Values estimated by a neural network for materials that may not exist (not calculations)

Within ML-r2SCAN, Sc2Ir2Se7 (space group Fd-3m) is found to have a resistivity times mean free path of 42.4 ×10⁻¹⁶ Ω m². La4SiO2S (space group P2/m) was studied in ML-r2SCAN+rVV10, where its resistivity times mean free path equals 24.0 ×10⁻¹⁶ Ω m². Within ML-r2SCAN, V2RhIr5 (space group P4/mmm) is found to have a resistivity times mean free path of 10.5 ×10⁻¹⁶ Ω m². BaLa5S6 (space group C2/m) was studied in ML-r2SCAN, where its resistivity times mean free path equals 16.5 ×10⁻¹⁶ Ω m².